{"formula": "Ca5Al2Mg6", "sg": "No. 55", "case": "(120) facet", "xc": "ML-r²SCAN+rVV10", "azimuthally averaged tensile surface stress [N/m]": 0.34}
{"formula": "Pd3CuSi8", "sg": "No. 148", "xc": "ML-r²SCAN+rVV10", "elastic modulus c13 [GPa]": 109}